Machine-learning estimates, not calculations

formula, method, remark, work of separation W_sep [J m⁻²]
LaPd3 (111) [Pm-3m]/Rh2P (111) [Fm-3m], surrogate r2SCAN+rVV10, -, 2.5
Ga (010) on top of HfC (001), surrogate r2SCAN+rVV10, "this method has passed no lab check, and failed one on pairs that react", 2
Pnma Ni2Ge(001) on P42/mnm TiO2(110), surrogate r2SCAN+rVV10, this method failed a lab check: work of separation, 1.2
Mo (100) [Im-3m]/NdTe (100) [Fm-3m], surrogate r2SCAN+rVV10, -, 2.5
KErTe2 (10-11) [R-3m]/Mg3Sb2 (10-11) [P-3m1], surrogate r2SCAN+rVV10, -, 0.6
Ce(111) on B2O3(01−11) (trigonal boria structure), surrogate r2SCAN+rVV10, this method failed a lab check: a work of adhesion's change between two substrates, 1
Al (100) [Fm-3m]/Co2MnGa (100) [Fm-3m], surrogate r2SCAN+rVV10, -, 5
TiTe2 (0001) [P-3m1]/TaNi2 (110) [I4/mmm], surrogate r2SCAN+rVV10, -, 1.7
GaP (100) [F-43m]/ZnGa2Te4 (100) [I-4], surrogate r2SCAN+rVV10, -, 1.2
Sr(001) on PtCoO2(01−12) (delafossite structure), surrogate r2SCAN+rVV10, "this method has passed no lab check, and failed one on pairs that react", 2.2
TaN (100) [Fm-3m]/BaCl2 (001) [Pnma], surrogate r2SCAN+rVV10, this method failed a lab check: work of separation, 0.6
R-3m RbDyO2(0001) on Pna21 ZnSiN2(100), surrogate r2SCAN+rVV10, -, 0.5